formula, method, remark, static dielectric constant
amorphous Ga0.58Se0.24Ge0.18, ML-r2SCAN meta-GGA, a learned potential made the glass, 19.0
amorphous Zr0.38Mg0.37Hf0.25O1.63, ML-r2SCAN meta-GGA, a learned potential made the glass, 18.7
amorphous Si0.53Sb0.38Ge0.09, ML-r2SCAN meta-GGA, a learned potential made the glass, 19.5
amorphous Zn63Ga23In9Si5 oxide, ML-r2SCAN meta-GGA, a learned potential made the glass, 12.1
amorphous lanthanum oxynitride (N/(N+O) = 0.46), ML-r2SCAN meta-GGA, a learned potential made the glass, 28.2
amorphous Ge0.77Zn0.23O1.77, ML-r2SCAN meta-GGA, a learned potential made the glass, 7.9
amorphous Te0.44Zn0.32Se0.24, ML-r2SCAN meta-GGA, a learned potential made the glass, 18.7
amorphous Si0.54Sr0.29B0.17O1.62, ML-r2SCAN meta-GGA, a learned potential made the glass, 6.82
amorphous As0.38Se0.37S0.25, ML-r2SCAN meta-GGA, a learned potential made the glass, 10.0
"amorphous silicon aluminum hafnium oxynitride (Al/(Si+Al+Hf) = 0.39, Hf/(Si+Al+Hf) = 0.2, N/(N+O) = 0.06)", ML-r2SCAN meta-GGA, a learned potential made the glass, 8.1
"amorphous aluminum silicon lanthanum oxynitride (Si/(Al+Si+La) = 0.27, La/(Al+Si+La) = 0.2, N/(N+O) = 0.17)", ML-r2SCAN meta-GGA, a learned potential made the glass, 11.3
amorphous In0.56Ge0.26Sn0.1W0.08O1.8, ML-r2SCAN meta-GGA, a learned potential made the glass, 13.9
amorphous Si0.66Ge0.27W0.07O2.07, ML-r2SCAN meta-GGA, a learned potential made the glass, 4.49
amorphous Ti0.49Al0.32Ge0.19O1.84, ML-r2SCAN meta-GGA, a learned potential made the glass, 15.6
"amorphous aluminum yttrium oxynitride (Y/(Al+Y) = 0.4, N/(N+O) = 0.22)", ML-r2SCAN meta-GGA, a learned potential made the glass, 13.4
amorphous Al0.65Si0.19Hf0.16Ox, ML-r2SCAN meta-GGA, a learned potential made the glass, 9.0